Read every value below as a machine-learned estimate of what the stated method would give, not as a calculation or measurement. Some random noise has been added.

ML-predicted HSE | a chlorine–sulfur defect pair (Cl(i)–S(O)) in C-type Y2O3 | binding energy (positive if they attract) (between neutral defects) | 0.46 eV
ML-predicted HSE puts the association energy for neutral pair from neutral constituents (> 0 is attractive) for a defect pair of a Mg-for-Al substitution and a Br-for-As substitution in zinc-blende AlAs at about 2.7 eV.
The ML-predicted HSE value of the binding energy (positive if they attract) (between neutral defects) for Pt_{i}–N_{O} in HZO (Pc, monoclinic, an ordered alloy) is 4.3 eV.
With ML-predicted HSE, the pair binding energy for Na on the Mo sublattice and an adsorbed W atom on neighbouring sites in 1L-MoS2 (remark: all defects neutral) is 6.90 eV.
For the binding energy (positive if they attract) (between neutral defects) of the vacancy–Pd complex (V_Zr–Pd_Zr) in ordered Hf0.5Zr0.5O2 (Pc, monoclinic, ordered alloy phase), ML-predicted HSE yields 0.61 eV.
Here the binding energy of the complex (isolated defects minus complex) for neutral pair from neutral constituents for a Na–S defect pair (Na_i–S_i) in antiferrodistortive O3SrTi is given by ML-predicted HSE as 2.5 eV.
The pairing energy for neutral defects (positive if bound) that ML-predicted HSE assigns to interstitial Au next to interstitial Cl in 2H-MoS2 (P63/mmc) is 1.0 eV.
For reference, the ML-predicted HSE binding energy (positive if they attract) (between neutral defects) for W on Zn's site next to interstitial Pt in ZnTe (F-43m) is 1.5 eV.
As for the V(O)–Sb(O) complex in hexagonal La2O3 (P-3m1, trigonal), the E_bind for neutral defects (positive if bound) with ML-predicted HSE comes out at 3.9 eV.
What does ML-predicted HSE give for the association energy (neutral defects, positive if bound) of In on Sn's site next to P on O's site in rutile SnO2 (P42/mnm)? 1.08 eV.
Using ML-predicted HSE, we find that the neutral-state binding energy for the first-neighbour pair formed by the Mn-on-W substitution and F at a site normally held by S in 1L-WS2 is 2.5 eV.
We report the ML-predicted HSE binding energy of the complex (neutral pair from neutral constituents, isolated defects minus complex) for Bi on Ce's site next to interstitial Ti in ceria (CeO2) (Fm-3m) as 1.48 eV.
With ML-predicted HSE, the pairing energy (positive = bound) for neutral pair from neutral constituents for the Va_B–Ru_B center in h-boron nitride (P6_3/mmc) is about 3.59 eV.
